Estimates, from a fitted model

Table. ML-estimated fundamental gap [eV].
AsBeK, 1.6
Cr0.46Fe0.54HoS3 (chromium iron holmium sulfide), 0.70
ScBe2InO5 (scandium beryllium indium oxide), 4.8
H4C3N0.98P0.02O, 2.8
Ag4P2Se7, 1.8
CeFe0.47Yb0.53O3, 2.2
Gd0.15Y0.85VO3, 1.6
K0.1Cs0.9YbSe2 (potassium cesium ytterbium selenide), 2.1
BiI2KS6, 1.7
KTi0.2Sn0.8AsO5, 3.5
KBiAs2Se6 (P2_1, monoclinic), 1.2
Pr4S3O4, 2.6
TaNa3Se4 (tantalum sodium selenide), 2.5
Zn2.55Ca0.45N2 (zinc calcium nitride), 1.7
Bi3InS6 (bismuth indium sulfide), 1.2
Ge0.15In0.85Sb, 0.19